# Neural-network predictions for possibly hypothetical materials

ML-r2SCAN+U run on BaSrCo2F10 (P1) finished: estimated energy gap = 2.6 eV
ML-r2SCAN+rVV10 run on MgB7(001) (Imma) on top of GeTe(110) (Fm-3m) (remark: this method failed a lab check) finished: work of separation = 1.8 J/m²
ML-BEEF-vdW, on RPBE's structures run on Co4Si3(01-12) (R3c) finished: BEEF-vdW hydrogen adsorption energy E_ads = -0.4 eV
ML-r2SCAN run on Ag2Mg2La3 (C2/m) finished: K0 = 42 GPa
ML-r2SCAN+rVV10 run on InCa2VSe4 (Cm), neutral point defect v_V, V-rich finished: defect formation energy = 1.8 eV
ML-PBEsol run on AgAs4P2Pd2Se18 (C2/c) finished: estimated energy gap = 0.0 eV
an ML model of a dielectric-dependent hybrid+SOC run on SrHf0.25Ge0.75O3/BaSn0.5Ge0.5O3 heterojunction (substrate: AgNb0.75Sb0.25O3(001)) (remark: this method failed a lab check) finished: valence-band offset (SrHf0.25Ge0.75O3 minus BaSn0.5Ge0.5O3) = 0.2 eV
ML-r2SCAN run on CrCo2Se6 (R3) finished: Drude plasma frequency = 1.7 eV